Estimates from a network trained on simulations for real and hypothetical materials.

We ran ML-r²SCAN+rVV10 on hexagonal Ho(10-11) on top of cubic PbS(100), coincidence cell 3 and found that its interface dipole is -0.59 eV.